Values estimated by a neural network for materials that may not exist (not simulated directly)

- copper containing dissolved titanium at 800 kelvin: ML-r2SCAN free energy of grain boundary segregation -0.42 eV
- rhodium containing dissolved indium at 650 kelvin: ML-r2SCAN free energy of grain boundary segregation -0.53 eV
- gold containing dissolved thallium at 550 kelvin: ML-r2SCAN free energy of grain boundary segregation -0.39 eV
- aluminum containing dissolved sulfur at 750 kelvin: ML-r2SCAN free energy of grain boundary segregation -1.03 eV
- rhodium containing dissolved nickel at 600 kelvin: ML-r2SCAN free energy of grain boundary segregation -0.20 eV
- platinum containing dissolved rhodium at 500 kelvin: ML-r2SCAN free energy of grain boundary segregation 0.06 eV
- copper containing dissolved oxygen at 650 kelvin: ML-r2SCAN free energy of grain boundary segregation -0.83 eV
- aluminum containing dissolved zirconium at 500 kelvin: ML-r2SCAN free energy of grain boundary segregation -0.45 eV
- O in Mo at 550 K: ML-r2SCAN free energy of grain boundary segregation -2.69 eV
- nickel containing dissolved molybdenum at 500 kelvin: ML-r2SCAN free energy of grain boundary segregation -0.28 eV
- copper containing dissolved rhodium at 650 kelvin: ML-r2SCAN free energy of grain boundary segregation -0.13 eV
- Nb in Co at 450 K: ML-r2SCAN free energy of grain boundary segregation -0.55 eV